Surrogate-model predictions

With ML-predicted HSE06, we obtain for Fe on Hf's site next to Sc on Hf's site in baddeleyite-type HfO2 (remark: shallow levels aren't counted) a -2/-3 charge-state transition energy above the VBM of 3.63 eV.

With estimated HSE06, we obtain for the Co_Si substitutional defect adjacent to Pt at a site normally held by C in 4H-SiC a binding energy of the complex formed via Co_Si(+1) + Pt_C(+2) → Co_Si–Pt_C(+3) of 1.85 eV.